Estimates, from a fitted model

# ML-estimated total thermal conductivity [W/(m K)]; ML-estimated formation enthalpy per atom [eV/atom]
Tl4Pb0.96Sn0.04Te3: 0.51 -0.30
Sr2ZrO4: 2.82 -3.5
K6Be8O11 (P-1): 3.24 -2.5
Ba2Sc0.001F: 11.1 -2.1
Mg2Ge0.9Si0.1: 4.26 -0.35
Sr6Ho2Ga4O17: 2.20 -3.0
Ba3Nb6Sn4TeO29: 2.11 -2.6
ScPd2.85Ni0.15: 35.5 -0.80